Machine-learning estimates, not calculations

{"formula": "low quartz (SiO2)", "case": "Be_Si-F_i pair", "xc": "ML-HSE06", "binding energy associated with Be_Si(-1) + F_i(-1) → Be_Si–F_i(-2) [eV]": 0.03}
{"formula": "beta-Ga2O3", "sg": "C2/m", "case": "In_Ga-Mo_Ga complex", "xc": "estimated HSE06", "binding energy (positive if they attract) (between neutral defects) [eV]": 0}
{"formula": "zinc-blende GaAs", "case": "Cu interstitial and substitutional Se on the As site on neighbouring sites", "xc": "estimated HSE06", "binding energy in the neutral charge state [eV]": 0.58}
{"formula": "silicon", "case": "interstitial H atom with one F atom in an interstitial position as its nearest neighbour", "xc": "ML-HSE06", "binding energy (attraction positive) for F_i(+1) + H_i(-1) → F_i–H_i(0) [eV]": 1.57}
{"formula": "bulk 2H-WSe2", "case": "one Zr atom in place of a host W atom directly beside the W vacancy", "xc": "surrogate HSE06", "binding energy, neutral complex from neutral partners [eV]": 1.15}
{"formula": "wurtzite ZnO", "case": "Y_Zn-Li_i complex", "xc": "ML-HSE06", "binding energy associated with Y_Zn(+1) + Li_i(+1) → Y_Zn–Li_i(+2) [eV]": -0.39}
{"formula": "θ-Al2O3", "case": "nearest-neighbor pair of sulfur at an oxygen site and hafnium in place of one aluminum atom", "xc": "ML-estimated HSE06", "reaction energy gain for Hf_Al(0) + S_O(0) → Hf_Al–S_O(0) [eV]": 0.32}
{"formula": "A-La2O3", "case": "Nb on La's site next to a vacancy of O", "xc": "ML-estimated HSE06", "charge-neutral pair binding energy [eV]": 0.37}
{"formula": "ZrSiO4", "sg": "I41/amd, #141", "case": "silicon-site vacancy paired with a vanadium interstitial defect", "xc": "estimated hybrid DFT (HSE06)", "association energy for neutral defects (positive = bound) [eV]": 8.98}
{"formula": "β-Si3N4", "case": "P_Si-Ta_Si complex", "xc": "ML-predicted HSE06", "fixed-charge binding energy (q = -2) [eV]": 1.54}
{"formula": "beta-SiC", "case": "Li on Si's site next to Sn on Si's site", "xc": "ML-estimated HSE06", "energy lowering upon pairing, Li_Si(0) + Sn_Si(0) → Li_Si–Sn_Si(0) [eV]": 0.04}
{"formula": "monoclinic HfO2", "case": "F on O's site next to Mn on Hf's site", "xc": "ML-HSE06", "binding energy for all-neutral constituents [eV]": 4.18}